Properties predicted by machine learning for known or invented materials (not first-principles results):

We ran ML-r2SCAN shifted to the HSE06 gap on Ba3SrGa3Al3O12Te (R3) and found that its static electronic birefringence is 0.0141.
When Cs6CdBr4Cl4 (P-1) is calculated with ML-r2SCAN+rVV10, the shear sound velocity is 1.28 km/s.
We ran ML-r2SCAN+rVV10 on C10F16Se4O5 (I-42m) and found that its energy offset of the second conduction band from the first is 0.01 eV.
When MgRuAuGa (Pmmm) is calculated with ML-DFT-r2SCAN, the position of the reflectivity dip is 471 nm.
When SrCoSi (P4/nmm) is calculated with ML-DFT-r2SCAN, the current spin polarisation P is 10 %.
When Li13P4N10Br3 (Fm-3m) is calculated with ML-DFT-r2SCAN, the ∂E_g/∂p is 65 meV/GPa.
When C18H28F6O6Sn (P-1) is calculated with ML-r2SCAN+rVV10, the m_dh* is 11.2 m_e.
When K3Rb3Bi2F12 (P-1) is calculated with ML-r2SCAN shifted to the HSE06 gap, the 589 nm birefringence is 0.0096.